Estimates, from a fitted model

Columns: ML-estimated bulk modulus [GPa]; ML-estimated shear modulus G [GPa]
Co₃P = 196, 74
Li0.12Ca0.06Co0.94O2 = 94, 42.6
TiCoP = 201, 123
Zn₀.₈₄Mn₀.₁₆Se (F4̄3m) = 62, 24.8
Mg₀.₂₁₂₈Cd₀.₀₀₂₂Fe₀.₇₆₂O = 153, 63
Cs₃Gd₃Pd₂S₁₀ = 34.2, 17.7
orthorhombic DyRhO₃ = 199, 82
Lu₄Ge₃ = 87, 49.2